Output of a DFT surrogate for materials that may not exist:

crystal & space group & functional & remark & highest optical phonon frequency at Γ [cm-1] \\
\hline
triclinic Cu$_{2}$V$_{3}$WP$_{6}$O$_{24}$ & P1, triclinic & ML-r2SCAN+U & without LO-TO splitting & 1199 \\